ML estimates for real and hypothetical materials:

Ag8GeS6 (space group Pna21, no. 33), H_i defect, under the most favorable growth conditions for the defect
functional: ML-r2SCAN with HSE06 band edges
remark: further charges may be stable
formation energy with the Fermi level at midgap: 0.9 eV

TiIrBi (space group R-3, no. 148), F_Ti defect, under the most favorable growth conditions for the defect
functional: ML-r2SCAN+rVV10 with HSE06 band edges
remark: further charges may be stable
formation energy with the Fermi level at midgap: 2.7 eV